These calculated values have been blurred a little, so none is exact.

The approximate HSE06 hybrid DFT result for the binding energy of the complex for neutral defects (energy released on pairing) of a complex of Al substituting for Ga and Cl substituting for O in monoclinic gallium oxide is about 0.36 eV.
Evaluating the binding energy of the complex for neutral defects (energy released on pairing) for a complex of Si substituting for Ga and an O self-interstitial in IGZO (InGaZnO4) (P2/m, No. 10, atomically ordered alloy) with approximate HSE06 hybrid DFT gives about 1.13 eV.
In this work, the binding energy of the complex for neutral defects (energy released on pairing) for a complex of F substituting for O and the Ti vacancy in tetragonal strontium titanate (remark: sensitive to the host's soft mode; the perfect host can distort, which the reference lacks; the host may rearrange around F_O–v_Ti(0); F_O–v_Ti can rearrange into a lower defect; the host may rearrange around v_Ti(0); v_Ti can rearrange into a lower defect) at the approximate HSE06 hybrid DFT level is about 3.57 eV.
Evaluating the binding energy of the complex for neutral defects (energy released on pairing) for Ca on Al's site next to O on N's site in wurtzite AlN (P63mc) with approximate HSE06 hybrid DFT gives about 5.73 eV.
If you need the binding energy of the complex for neutral defects (energy released on pairing) for a complex of Si at a substitutional site and Si at a substitutional site in carbon (C) (Fd-3m, No. 227), approximate HSE06 hybrid DFT gives -3.0 eV.
Evaluating the binding energy of the complex for neutral defects (energy released on pairing) for a complex of Ca substituting for Y and Si substituting for Y in bixbyite yttrium oxide with approximate HSE06 hybrid DFT gives about 4.28 eV.
With approximate HSE06 hybrid DFT, the binding energy of the complex for neutral defects (energy released on pairing) for a complex of the Al vacancy and a H interstitial defect in rhombohedral lanthanum aluminate (R-3c, No. 167) (remark: the host may rearrange around v_Al–H_i(0)) is 6.09 eV.
